These calculated values have been blurred a little, so none is exact

monoclinic HfO2, S substitutional on O adjacent to N in an interstitial position by approximate DFT-HSE06 (remark: S_O–N_i(+1) can rearrange into a lower defect; S_O–N_i can rearrange into a lower defect; N_i can rearrange into a lower defect; a level of S_O–N_i may be missing) => pairing energy (S(O)⁰ + N(i)⁺ → (S(O)-N(i))⁺, energy cost of separating the pair) 1.06 eV
hexagonal La2O3, Hf substitutional on La adjacent to H in an interstitial position by approximate DFT-HSE06 => pairing energy (Hf(La)⁺ + H(i)⁺ → (Hf(La)-H(i))²⁺, energy cost of separating the pair) 0.71 eV
theta-Al2O3, Si substitutional on Al adjacent to an O-site vacancy by approximate DFT-HSE06 => pairing energy (Si(Al)⁺ + V(O)⁰ → (Si(Al)-V(O))⁺, energy cost of separating the pair) 0.2 eV
GaN, F substitutional on N adjacent to H in an interstitial position by approximate DFT-HSE06 => pairing energy (F(N)⁰ + H(i)⁺ → (F(N)-H(i))⁺, energy cost of separating the pair) 2.3 eV
HfZrO4 (space group Pc), Al substitutional on Zr adjacent to a C substitutional on O, ordered alloy phase by approximate DFT-HSE06 (remark: the host may rearrange around Al_Zr–C_O(+5); Al_Zr–C_O(+5) may not be converged; the host may rearrange around C_O(+6); C_O(+6) may not be converged) => pairing energy (Al(Zr)⁻ + C(O)⁶⁺ → (Al(Zr)-C(O))⁵⁺, energy cost of separating the pair) 2.08 eV
monoclinic Ga2O3, Li substitutional on Ga adjacent to a Sn substitutional on Ga by approximate DFT-HSE06 => pairing energy (Li(Ga)⁺ + Sn(Ga)⁺ → (Li(Ga)-Sn(Ga))²⁺, energy cost of separating the pair) 0.12 eV
4H-SiC, B substitutional on C adjacent to a S substitutional on C by approximate DFT-HSE06 => pairing energy (B(C)⁻ + S(C)⁺ → (B(C)-S(C))⁰, energy cost of separating the pair) 0.9 eV